1. Ba2LaInSe5 [Cmc21, No. 36]: ML-r2SCAN+rVV10 shifted to the HSE06 gap refractive index n_c at 589 nm 2.73
2. BiGa(SeO3)3 [P212121]: ML-r2SCAN shifted to the HSE06 gap+SOC refractive index n_c at 589 nm 2.01
3. Cs2Be3S4 [Ibam, No. 72]: ML-r2SCAN shifted to the HSE06 gap refractive index n_c at 589 nm 2.09
4. SiOCl2 [C2/m]: ML-r2SCAN+rVV10 shifted to the HSE06 gap refractive index n_c at 589 nm 1.63
5. LaAg3F12 [R-3c]: ML-r2SCAN shifted to the HSE06 gap refractive index n_c at 589 nm 1.89
6. Na4Y2Fe2SnS8 [Pm, No. 6]: ML-r2SCAN+rVV10 shifted to the HSE06 gap refractive index n_c at 589 nm 2.57
7. SrGdAgSe2S [Cmcm]: ML-r2SCAN+rVV10 shifted to the HSE06 gap refractive index n_c at 589 nm 2.76
8. Cu2GeSe3 [Cmc21, No. 36]: ML-r2SCAN shifted to the HSE06 gap refractive index n_c at 589 nm 3.51
9. NaBa4P3O [I4/mcm, No. 140]: ML-r2SCAN+rVV10 shifted to the HSE06 gap refractive index n_c at 589 nm 2.91
10. Na3CdFe3Co2F18 [P21/m]: ML-r2SCAN+U shifted to the HSE06 gap refractive index n_c at 589 nm 1.55
11. Na2Hg(HF2)F4 [Pnnm]: ML-r2SCAN shifted to the HSE06 gap refractive index n_c at 589 nm 1.57
12. Fr3CsFe4F16 [Cmcm, No. 63]: ML-r2SCAN shifted to the HSE06 gap refractive index n_c at 589 nm 1.56